# Machine-learning estimates (not calculations)

ML-HSE06 run on ZrWO4 [I41/amd] finished: high-frequency relative permittivity = 5.72